Neural-network predictions for known or invented materials

With ML-HSE, we obtain for C3H8NaO6P (space group R-3) (remark: without LO-TO splitting) an ω_max(Γ) of 3503 cm^-1.

With ML-r²SCAN+rVV10, we obtain for tetragonal NaLiMg3Cu2Te6 (space group P-4m2, no. 115) (remark: without LO-TO splitting) an ω_max(Γ) of 323 cm^-1.

Calculations on RbCoF3 (space group Cmcm) with ML-r²SCAN+U (remark: without LO-TO splitting) yield an ω_max(Γ) of 467 cm^-1.

With ML-r²SCAN, we obtain for rhombohedral CaAgSnSbO6 (space group R-3, no. 148) (remark: without LO-TO splitting) an ω_max(Γ) of 673 cm^-1.

With ML-r²SCAN+rVV10, we obtain for tetragonal Li5GaS4 (space group P-42m, no. 111) (remark: without LO-TO splitting) an ω_max(Γ) of 446 cm^-1.

With ML-HSE, we obtain for NaTaWN4 (space group P-1) (remark: without LO-TO splitting) an ω_max(Γ) of 1031 cm^-1.

With ML-r²SCAN+U, we obtain for orthorhombic SnMnAsO4 (space group Pnma, no. 62) (remark: without LO-TO splitting) an ω_max(Γ) of 821 cm^-1.

Calculations on monoclinic BaLaCl5 (space group C2/c, no. 15) with ML-r²SCAN+rVV10 (remark: without LO-TO splitting) yield an ω_max(Γ) of 248 cm^-1.

Calculations on orthorhombic rubidium ozonide (RbO3) (space group Imm2, no. 44) with ML-r²SCAN (remark: without LO-TO splitting) yield an ω_max(Γ) of 1056 cm^-1.

Calculations on orthorhombic LiCuS2O6 (space group Pccn, no. 56) with ML-r²SCANh (remark: without LO-TO splitting) yield an ω_max(Γ) of 1267 cm^-1.

Calculations on PrN (space group P63mc) with ML-r²SCAN (remark: without LO-TO splitting) yield an ω_max(Γ) of 415 cm^-1.

Calculations on tetragonal SrLaF5 (space group P4/mmm, no. 123) with ML-r²SCAN (remark: without LO-TO splitting) yield an ω_max(Γ) of 393 cm^-1.